Machine-learning estimates, not calculations

At the surrogate HSE06 level, the Ta_Hf substitutional defect and the Ti_Hf substitutional defect side by side in HfO2 [Pca21] shows a charge-conserving binding energy for Ta_Hf(+1) + Ti_Hf(+1) → Ta_Hf–Ti_Hf(+2) of 0.03 eV.
According to surrogate HSE06, O at a site normally held by C and substitutional Sb on the C site on neighbouring sites in 3C-SiC (remark: shallow levels aren't counted) has a +3/+1 level, VBM-referenced of 1.11 eV.
According to ML-predicted r2SCAN, the Na_Si–V_Si complex carrying total charge -2 in Si (diamond-cubic) has a migration enthalpy of 2.6 eV.
At the ML-HSE06 level, the Ga_Al-P_O complex in alpha-Al2O3 (remark: shallow levels aren't counted) shows an energy of the +1/0 transition above the valence band top of 2.68 eV.